crystal  space group  case  theory  formation energy [eV]
CdSn2S5  P-1  neutral Sn vacancy, Sn-rich  ML-DFT-r2SCAN  2.88
PrHO  F-43m, #216  neutral oxygen monovacancy (V_O), at the O-rich extreme  ML-DFT-r2SCAN  6.34
Zn3MnS4 (zinc manganese sulfide)  P-43m, #215  neutral zinc monovacancy (V_Zn), at the Zn-rich extreme  ML-r²SCAN+rVV10  4.06
Fe-Ir compound Fe2Ir  C2/m, #12  neutral iridium monovacancy (V_Ir), at the Ir-rich extreme  ML-DFT-r2SCAN  1.91
Ca2La3Ge3 (calcium lanthanum germanide)  P63/mcm, #193  neutral calcium monovacancy (V_Ca), at the Ca-rich extreme  ML-DFT-r2SCAN  1.76
Ba2NiMoO6  Fm-3m  neutral Ni vacancy, Ni-rich  ML-r²SCAN+U  4.63
PrTh4C5  I4/m  neutral C vacancy, C-rich  ML-DFT-r2SCAN  -0.16
Ag4NiSi2Se7  P-3m1, #164  neutral silicon monovacancy (V_Si), at the Si-rich extreme  ML-DFT-r2SCAN  2.14